Provenance: each value below was estimated by a machine-learned model emulating the named method, and none was calculated or measured. Some random noise has been added.

For a system consisting of a single platinum interstitial at an interface site in the Ti2In5 (relaxed from COD 7222709)/silicon(111) stack (remark: an idealized interface), the ML-predicted r²SCAN segregation energy (negative when the best interface site is more stable than a site inside the semiconductor) is -1.9 eV.
For the interfacial segregation energy for nitrogen on a host lattice site placed at the sodium-on-germanium(111) interface (remark: an idealized interface), the ML-predicted r²SCAN value is -2.1 eV.
Here the interfacial work of separation (both surfaces relaxed, impurity retained by the one that binds it more strongly) for an interface holding 3.0 carbon atoms per square nanometre between thallium(0001) and osmium diboride (110) (ruthenium diboride type) (remark: not checked against measurements) is given by ML-predicted r²SCAN as 1.3 J m⁻².
As for Ti on Si's site next to interstitial Ru in diamond cubic Si (Fd-3m), the binding energy (positive if they attract) (between neutral defects) with ML-predicted HSE comes out at about 1.16 eV.
Question: For a H–Cl defect pair (H$_{i}$–Cl$_{Ge}$) in α-germanium, what is the complex binding energy (energy cost of separating the pair) for neutral pair from neutral constituents in ML-predicted HSE? Answer: 2.01 eV.
The ML-predicted r2SCAN+rVV10 relaxed work of separation for ditungsten carbide (111) (ζ-Fe2N type) coated with silver(001), with 8.2e14 phosphorus atoms per square centimetre at the boundary (remark: this method has passed no lab check, and failed one on pairs that react) is 1.55 J m⁻².
With exchange and correlation described by ML-predicted r²SCAN, the work of separation for lead(111) bonded to molybdenum disilicide (001) (molybdenum disilicide type) with hydrogen impurities at 3.9e14 cm⁻² in between (remark: not checked against measurements) is about 0.88 J m⁻².
The ML-predicted HSE data give the pairing energy (neutral defects, > 0 is attractive) for Ba_Ge-Ba_Si in zinc-blende SiGe (ordered alloy phase) as 2.4 eV.
ML-predicted HSE | the vacancy-Cl pair (V_{Mg}–Cl_{i}) in rocksalt magnesium oxide | E_bind (neutral defects, positive means attraction) | 4.65 eV
Our ML-predicted r²SCAN estimate of the interfacial work of separation (both surfaces relaxed, impurity retained by the one that binds it more strongly) for an interface holding fluorine at a dose of 1.1e15 cm^-2 between molybdenum(110) and niobium monoboride (010) (CrB type) (remark: not checked against measurements) is about 0.8 J m⁻².
Q: What is the ML-predicted r²SCAN relaxed separation energy per unit area for osmium(0001) on yttrium fluoride (001) (β-YF3 type) with a sheet density of 2.3e14 fluorine atoms per cm² where the two meet (remark: not checked against measurements)? A: about 0.8 J m⁻².
As for the dopant-decorated vacancy Mg2V in germanium after capturing interstitial chlorine, the neutral-interstitial binding energy with ML-predicted HSE comes out at 3.2 eV.
With ML-predicted r2SCAN+rVV10, the film-substrate work of separation (including relaxation, with the impurity remaining on the surface where it is more stable) for tantalum carbide (001) (rock salt type) covered first with titanium at an areal density of 6.3 nm^-2 and then with gold(001) (remark: this method has passed no lab check, and failed one on pairs that react) is about 3.0 J m⁻².
[ML-predicted r²SCAN] The segregation energy (energy change on moving the dopant from inside the semiconductor to its most stable interface site) for interstitial niobium at the buried interface of aluminum (fcc)-covered silicon(110) (remark: an idealized interface) is -2.7 eV.
